These calculated values have been blurred a little, so none is exact.

Question: For Sn migration by the vacancy mechanism in Mo (Im-3m, bcc, on Mo's site, paired with a vacancy of Mo), what is the solute-vacancy binding energy (positive if they attract) in approximate DFT-r2SCAN? Answer: 0.7 eV.
Entry for In migration by the vacancy mechanism in Pt (Fm-3m, fcc, on Pt's site, paired with a vacancy of Pt): approximate DFT-r2SCAN solute-vacancy binding energy (positive if they attract) = about 0.1 eV.
Approximate DFT-r2SCAN puts the solute-vacancy binding energy (positive if they attract) for diffusion of Pt-site Au via Pt vacancies in platinum at about -0.1 eV.
Approximate DFT-r2SCAN puts the solute-vacancy binding energy (positive if they attract) for diffusion of Rh-site Mn via Rh vacancies in rhodium at -0.06 eV.
Based on approximate DFT-r2SCAN, the solute-vacancy binding energy (positive if they attract) for diffusion of Ir-site Ru via Ir vacancies in iridium is estimated at about -0.09 eV.
Going by approximate DFT-r2SCAN, the solute-vacancy binding energy (positive if they attract) for Pd migration by the vacancy mechanism in W (Im-3m, bcc, on W's site, paired with a vacancy of W) should be 0.56 eV.
The approximate DFT-r2SCAN functional places the solute-vacancy binding energy (positive if they attract) for Ag migration by the vacancy mechanism in Ir (Fm-3m, fcc, on Ir's site, paired with a vacancy of Ir) at 0.21 eV.
